Machine-learning estimates, not calculations

| Compound | Space group | Case | Functional | Remark | Result |
|---|---|---|---|---|---|
| 4H-SiC | P63mc | P on Si's site next to interstitial Fe | ML-estimated HSE | - | association energy (P<sub>Si</sub><sup>+1</sup> + Fe<sub>i</sub><sup>0</sup> + e⁻ -> (P<sub>Si</sub>-Fe<sub>i</sub>)<sup>0</sup>, energy cost of separating the pair) 0.14 eV |
| ZrSiO4 | I41/amd | Cl on O's site next to a vacancy of O | ML-estimated HSE | - | association energy (Cl<sub>O</sub><sup>-1</sup> + V<sub>O</sub><sup>-1</sup> -> (Cl<sub>O</sub>-V<sub>O</sub>)<sup>-2</sup>, energy cost of separating the pair) 0.58 eV |
| diamond-cubic germanium | - | defect pair of the Li interstitial and the Li interstitial | estimated HSE | shallow levels aren't counted | (+2/0) charge transition level above the VBM 0.63 eV |
| rutile germania | P4<sub>2</sub>/mnm, tetragonal | defect pair of Cl substituting for O and N substituting for O | surrogate HSE | - | association energy (Fermi energy at the valence band edge, energy cost of separating the pair) -1.09 eV |
| alpha-quartz silicon dioxide | P3<sub>2</sub>21, trigonal | defect pair of Br substituting for O and Cd substituting for Si | ML-predicted HSE | - | association energy (Br<sub>O</sub><sup>+1</sup> + Cd<sub>Si</sub><sup>+1</sup> -> (Br<sub>O</sub>-Cd<sub>Si</sub>)<sup>+2</sup>, energy cost of separating the pair) 1.87 eV |
| wurtzite AlN | P63mc | Ag on Al's site next to interstitial O | ML-HSE | shallow levels aren't counted | (0/-1) charge transition level above the VBM 1.43 eV |
| rutile titania | P4<sub>2</sub>/mnm, tetragonal | defect pair of Sb substituting for Ti and Si substituting for Ti | ML-HSE | - | association energy (Sb<sub>Ti</sub><sup>+1</sup> + Si<sub>Ti</sub><sup>+1</sup> -> (Sb<sub>Ti</sub>-Si<sub>Ti</sub>)<sup>+2</sup>, energy cost of separating the pair) 0 eV |
| zinc-blende GaAs | F-43m | F on As's site next to interstitial Cr | surrogate HSE | shallow levels aren't counted | (-1/-2) charge transition level above the VBM 1.34 eV |